At the ML-r2SCAN+rVV10 level, HfSiTe4 (Cmc21, no. 36) shows a shear modulus of elasticity of 21 GPa.
According to ML-r2SCAN, CdGe2NiO6 (C2/c, no. 15) has a shear modulus of elasticity of 54 GPa.